Machine-learned estimates follow: all values approximate what the named method would give, and none is a calculation or measurement. Some random noise has been added.

Using ML-r2SCAN, we find that the energy of segregation (dopant at the optimal interface site minus dopant in the semiconductor) for one N atom in place of a host Si atom at the buried interface of Y3Si5-covered SiGe(001) (remark: an idealized interface) is about -2.8 eV.
This section concerns TiSi on SiGe(110) with one Ti atom in an interstitial position at the interface (remark: an idealized interface), whose solute segregation energy (energy with the dopant at its preferred interface site less that with it in the semiconductor) in ML-r2SCAN is -2.3 eV.
For the Pd_i defect at the Si(001) face beneath a layer of amorphous Zn0.7Zr0.3O1.3 (remark: an idealized interface; a learned potential made the glass), ML-r2SCAN gives the minimum segregation energy (interface minus semiconductor interior, at the most favourable site) as -0.72 eV.
The table lists the ML-r2SCAN interfacial segregation energy for a substitutional Sn atom sitting between the VN film and the Si(110) surface (remark: an idealized interface) as -0.26 eV.
If you need the segregation energy (final minus initial energy as the dopant leaves the semiconductor interior for the best interface site) for the Zn_i defect at the boundary between Si(001) and a film of PtIn2 (relaxed from COD 9009697) (remark: an idealized interface), ML-r2SCAN gives -1.6 eV.
The predicted interfacial segregation energy (energy at the preferred interface site, taking the semiconductor interior as zero) for the Y5Sn3/Si(001) interface with one Ni atom in an interstitial position (remark: an idealized interface), using ML-r2SCAN, is about -1.56 eV.
For interstitial Au sitting between the NiAl film and the Si(110) surface (remark: an idealized interface), ML-r2SCAN gives the interfacial dopant segregation energy as -2.7 eV.
We consider one Ta atom in an interstitial position at the plane of contact between TaGe2 and Si(001) (remark: an idealized interface), for which the ML-r2SCAN dopant segregation energy is about -1.6 eV.
The predicted interface segregation energy (lowest-energy interface site minus semiconductor bulk site) for interstitial W where Sc5Si3 (Mn5Si3 type) meets SiGe(001) (remark: an idealized interface), using ML-r2SCAN, is about -2.0 eV.
The best-site segregation energy (interface minus semiconductor interior) that ML-r2SCAN assigns to an interstitial Co atom where TiGe2 meets Si(111) (remark: an idealized interface) is about -2.00 eV.
Here the segregation energy (final minus initial energy as the dopant leaves the semiconductor interior for the best interface site) for substitutional Te at the interface that Si(111) forms with NbNi3 (relaxed from COD 1522733) (remark: an idealized interface) is given by ML-r2SCAN as -1.2 eV.
The ML-r2SCAN functional places the segregation energy (minimum dopant energy over interface sites minus its energy within the semiconductor) for Sc at an interstitial site at the interface of YGa6 on SiGe(110) (remark: an idealized interface) at -1.4 eV.
The interface segregation energy obtained with ML-r2SCAN for a substitutional Te atom sitting between the Cd film and the Si(110) surface (remark: an idealized interface) is -2.3 eV.
